Estimated by a model fitted to DFT

| crystal | theory | remark | interfacial work of separation [J/m²] |
|---|---|---|---|
| Pm-3m MgPd(110) on P63/mmc Nb2AlC(0001) | estimated r²SCAN+rVV10 | - | 3.5 |
| C15 LuIr2(111)/cubic ScAs(100) | estimated r²SCAN+rVV10 | - | 2.6 |
| B2 HoMg(110)/orthorhombic Sr3P4(010) | estimated r²SCAN+rVV10 | this method failed a lab check: work of separation | 1.5 |
| monoclinic Nb6C5(110)/fluorite-type NiSi2(110) | estimated r²SCAN+rVV10 | - | 2.8 |
| hexagonal Ho(10-10)/tetragonal Mo2B(101) | estimated r²SCAN+rVV10 | - | 3.9 |
| tetragonal Ti5Si4(100)/trigonal NiTe2(0001) | estimated r²SCAN+rVV10 | - | 2.1 |
| Pnma Ir3Si4(100) on P63/mmc Re(10-10) | estimated r²SCAN+rVV10 | - | 4.3 |
| P42/mnm MoO2(001) on Cmc21 Bi2GeO5(100) | estimated r²SCAN+rVV10 | this method failed a lab check: work of separation | 1.7 |